According to ML-r2SCAN, the Vac<sub>B</sub><sup>0</sup> defect in As1 B1 Ca1 O5 (No. 152) (B-rich) has a defect formation energy of 9.39 eV. According to ML-r2SCAN, the Vac<sub>Fr</sub><sup>0</sup> defect in F4 Fr2 O2 Ru1 (No. 12) (Fr-rich) has a defect formation energy of 5.30 eV. At the ML-r2SCAN+rVV10 level, the Vac<sub>In</sub><sup>0</sup> defect in ordered In<sub>0.25</sub>Ga<sub>0.75</sub>As<sub>0.75</sub>P<sub>0.25</sub> (No. 31) (In-rich) shows a defect formation energy of 3.78 eV. According to ML-r2SCAN, the Vac<sub>Ge</sub><sup>0</sup> defect in Cr2 Fe1 Ge3 Ir4 (No. 115) (Ge-rich) has a defect formation energy of 1.75 eV. At the ML-r2SCAN level, the Vac<sub>Mg</sub><sup>0</sup> defect in anti-bixbyite magnesium nitride (Mg-rich) shows a defect formation energy of 5.31 eV. At the ML-r2SCAN level, the Vac<sub>N</sub><sup>0</sup> defect in Br1 Ge1 N2 Sr6 (No. 31) (N-rich) shows a defect formation energy of 1.78 eV. At the ML-r2SCAN level, the Vac<sub>Sc</sub><sup>0</sup> defect in Ga1 S6 Sc3 (No. 36) (Sc-rich) shows a defect formation energy of 7.61 eV. According to ML-r2SCAN, the Vac<sub>N</sub><sup>0</sup> defect in Ga1 N3 Ra3 (No. 176) (N-rich) has a defect formation energy of 0.65 eV. At the ML-r2SCAN level, a neutral Ca vacancy in Cs11Ca13C2Se3S20 (Pm) (Ca-rich) shows a defect formation energy of 5.03 eV. According to ML-r2SCAN+rVV10, the Vac<sub>Te</sub><sup>0</sup> defect in ordered Cs<sub>2</sub>TeSe<sub>1.5</sub>S<sub>0.5</sub> (No. 1) (Te-rich) has a defect formation energy of 1.00 eV. At the ML-r2SCAN+rVV10 level, the Vac<sub>N</sub><sup>0</sup> defect in C<sub>17</sub>H<sub>15</sub>MgNO<sub>6</sub> (No. 15) (N-rich) shows a defect formation energy of 2.48 eV. At the ML-r2SCAN+rVV10 level, the Vac<sub>Cs</sub><sup>0</sup> defect in Cs1 S2 (No. 15) (Cs-rich) shows a defect formation energy of 3.93 eV. According to ML-r2SCAN, the Vac<sub>Sc</sub><sup>0</sup> defect in Ge5 O21 Sc4 Ta2 (No. 96) (Sc-rich) has a defect formation energy of 15.04 eV. At the ML-r2SCAN+rVV10 level, the Vac<sub>Fe</sub><sup>0</sup> defect in quaternary Heusler TiFeCoAl (Fe-rich) shows a defect formation energy of 1.67 eV. According to ML-r2SCAN+rVV10, the Vac<sub>S</sub><sup>0</sup> defect in Cu2 Hf1 S2 Se1 (No. 12) (S-rich) has a defect formation energy of 3.44 eV. At the ML-r2SCAN level, the Vac<sub>Ac</sub><sup>0</sup> defect in Ac1 O1 (No. 225) (Ac-rich) shows a defect formation energy of 1.10 eV.